Rough figures, taken from calculations and perturbed at random

sapphire (Al2O3), Ge_Al–Cl_O by approximate HSE06 => association energy for neutral pair from neutral constituents (positive means attraction) 3.76 eV